neodymium iridium germanide (NdIr₂Ge₂) (P4/nmm, no. 129), (104) surface | ML-RPBE | adsorption energy of atomic hydrogen at the GGA-RPBE level: -0.56 eV
Eu-Cu-Ti compound EuCu₄Ti₈ (I4/mmm, no. 139) | ML-r2SCAN | G-modulus: 45.7 GPa